Estimated by a model fitted to DFT

* CdTe (F-43m), W migration by the interstitial mechanism, zinc-blende, charge 0: ML-estimated hybrid DFT (HSE06) migration barrier 0.92 eV
* fluorite-type calcium fluoride, As hopping between interstitial positions, q = +1: ML-predicted DFT (r2SCAN) migration barrier 1.16 eV
* zinc-blende aluminum arsenide, Se–vacancy pair moving on the As sublattice, q = -2: ML-predicted hybrid DFT (HSE06) migration barrier 2.86 eV
* zinc-blende boron nitride, Br hopping between interstitial positions, q = +1: ML-predicted hybrid DFT (HSE06) migration barrier 2.94 eV
* Al2O3 (C2/m), Te migration by the interstitial mechanism, θ-phase, charge +6: ML-DFT (r2SCAN) migration barrier 3.04 eV
* fcc nickel, Hf–vacancy pair moving on the Ni sublattice: ML-predicted DFT (r2SCAN) migration barrier 1.38 eV
* bulk 2H-tungsten diselenide, Fe hopping between interstitial positions, q = +2: estimated hybrid DFT (HSE06) migration barrier 0.97 eV
* orthorhombic yttrium fluoride, Co hopping between interstitial positions, q = +1: ML-predicted DFT (r2SCAN) migration barrier 1.34 eV